Estimated by a model fitted to DFT

With ML-estimated r2SCAN+rVV10, we obtain for an Ag(111) coating on ZnO(11$\bar{2}$0) (wurtzite type) (remark: this method failed a lab check: a work of adhesion's change between two substrates) a work of separation of 1.02 J/m2.
With ML-estimated r2SCAN+rVV10, we obtain for Ag$_{3}$Sn(001) [Pmmn] grown on Ru$_{2}$B$_{3}$(10$\bar{1}$2) [P6$_{3}$/mmc] a work of separation of 2.73 J/m2.
Calculations on Fm-3m NbN(100) on I4/mmm TaNi2(110) with ML-estimated r2SCAN+rVV10 yield a work of separation of 2.83 J/m2.
With ML-estimated r2SCAN+rVV10, we obtain for NbTe$_{2}$(20$\bar{1}$) [C2/m] grown on TiSi(001) [Pnma] a work of separation of 1.35 J/m2.
Calculations on Pt$_{2}$Ge$_{3}$(100) [Pnma] grown on YMg(111) [Pm$\bar{3}$m] with ML-estimated r2SCAN+rVV10 yield a work of separation of 3.47 J/m2.
With ML-estimated r2SCAN+rVV10, we obtain for RuAl$_{2}$(001) [Fddd] grown on BaSi$_{2}$O$_{5}$(100) [Pnma] a work of separation of 0.35 J/m2.
Calculations on La$_{2}$BiO$_{2}$(103) [I4/mmm] grown on RuO$_{2}$(100) [P4$_{2}$/mnm] with ML-estimated r2SCAN+rVV10 yield a work of separation of 2.05 J/m2.
Calculations on NbIr(110) [P4/mmm] grown on IrO$_{2}$(101) [P4$_{2}$/mnm] with ML-estimated r2SCAN+rVV10 yield a work of separation of 4.61 J/m2.
Calculations on CaAgAs(10$\bar{1}$0) [P$\bar{6}$2m] grown on CaCrO$_{4}$(100) [I4$_{1}$/amd] with ML-estimated r2SCAN+rVV10 yield a work of separation of 0.92 J/m2.
Calculations on NbAs(103) [I4$_{1}$md] grown on GdTaO$_{4}$(010) [P2/c] with ML-estimated r2SCAN+rVV10 (remark: this method failed a lab check: work of separation) yield a work of separation of 0.89 J/m2.
Calculations on Pd(100) [Fm$\bar{3}$m] grown on GaAs(111)B [F$\bar{4}$3m] with ML-estimated r2SCAN+rVV10 (remark: this method failed a lab check: work of separation) yield a work of separation of 2.79 J/m2.
With ML-estimated r2SCAN+rVV10, we obtain for AuSn$_{4}$(001) [Ccce] grown on FeNi$_{3}$(111) [Pm$\bar{3}$m] a work of separation of 2.64 J/m2.
With ML-estimated r2SCAN+rVV10, we obtain for P-3m1 BaMg2Sb2(0001) on I4/mmm Na2HgO2(110) a work of separation of 0.92 J/m2.
With ML-estimated r2SCAN+rVV10, we obtain for Ba(110) on ReB2(11−20) (rhenium diboride structure) (remark: this method has passed no lab check, and failed one on pairs that react) a work of separation of 2.4 J/m2.
With ML-estimated r2SCAN+rVV10, we obtain for P-62m Pd2Si(11-21) on Pm-3m TiRu(110) a work of separation of 3.93 J/m2.
With ML-estimated r2SCAN+rVV10, we obtain for Fm-3m TiN(100) on F-43m HfPdSn(100) (remark: this method failed a lab check: work of separation) a work of separation of 1.35 J/m2.